Machine-learning estimates.

compound	symmetry	functional	estimated band gap [eV]
SrAg₄As₂	No. 136	ML-hybrid DFT (HSE06)	0.0
BaSr₂SnS₄	No. 74	ML-G0W0 with spin-orbit coupling	2.9
MoO₂Cl₂	No. 9	ML-hybrid DFT (HSE06)	3.2
In6AuSe5	C2/m	ML-hybrid DFT (HSE06)	0.0
YAgHfTe₄	No. 10	ML-hybrid DFT (HSE06)	0.5
Al2Mo3O12	R-3c	an ML model of an optimally tuned hybrid	6.9
YRhSe3	R3c	ML-hybrid DFT (HSE06)	1.0
Rb₃NaS₂	No. 216	ML-hybrid DFT (HSE06)	3.1
Cs3RbU2Cl12	P-6m2	ML-hybrid DFT (HSE06)	3.0
La₂SiO₅	No. 15	ML-hybrid DFT (HSE06)	6.2
PbMgNiF₆	No. 163	ML-hybrid DFT (HSE06)	5.9
Ba₅CN₄	No. 141	ML-hybrid DFT (HSE06)	0.1
CsTl₃Cl₄	No. 65	ML-hybrid DFT (HSE06)	3.5
Rb2NaMg2Cl7	I4/mmm	ML-hybrid DFT (HSE06)	6.1
Zn₄SnS₆	No. 21	ML-HSEsol	2.6
MgIn2CN4	I-4	ML-DD-r2SCANH with spin-orbit coupling	2.6